Machine-learning estimates, not calculations

* SiC (space group F-43m), interstitial W atom in charge state +2, 3C: surrogate r2SCAN rate-limiting migration barrier 2.2 eV
* wurtzite GaN, Ta_Ga + V_Ga complex, q = -1: ML-estimated HSE06 kinetic barrier to long-range diffusion 2.75 eV